Estimated by a model fitted to DFT

When MoP(0001) (P-6m2)/B6O(0001) (R-3m) is calculated with ML-r2SCAN+rVV10 (remark: this method failed a lab check: work of separation), the ideal work of separation is 4.3 J/m2.

We ran ML-r2SCAN+rVV10 on Zn(0001) (P6_3/mmc)/InSb(100) (F-43m) (remark: this method failed a lab check: work of separation) and found that its ideal work of separation is 0.8 J/m2.